A fitted model's guesses for real and hypothetical materials (not first-principles results).

We ran ML-DFT-r2SCAN on Rh dissolved in Ni at 700 K and found that its Gibbs energy of GB segregation is -0.2 eV.

When La8Mn3CuTe31Pd9 (space group C2/m) is calculated with ML-r2SCAN+rVV10, the estimated bandgap is 0.0 eV.

We ran ML-DFT-r2SCAN on the (011) facet of AgBa (space group Pnma) and found that its adsorption energy E_ads of F at the r2SCAN level is -3.0 eV.

We ran ML-DFT-r2SCAN on Np2Se3 (space group I-43d) and found that its bulk modulus B_0 is 65 GPa.

When the interface of Ca0.5Sr0.5SnO3 with Pb0.5Ba0.5SnO3, pseudomorphic on CaSnO3(001) is calculated with an ML model of a dielectric-dependent hybrid with spin–orbit coupling (remark: this method failed a lab check), the ΔE_c (Ba0.5Pb0.5SnO3 relative to Sr0.5Ca0.5SnO3) is -0.8 eV.

When K6Ga2Ge3Pd4 (space group I4/mmm) is calculated with ML-r2SCAN+rVV10, the modulus of rigidity (G) is 11 GPa.

We ran ML-DFT-r2SCAN on amorphous Si-Y-La-O-N (cation ratio Si:Y:La = 48:41:11, N/(N+O) = 0.39) (remark: a learned potential made the glass) and found that its ΔE_f is -2.6 eV/atom.

When ZrTi2FeMoW31 (space group F-43m) is calculated with ML-DFT-r2SCAN, the plasma energy is 4.4 eV.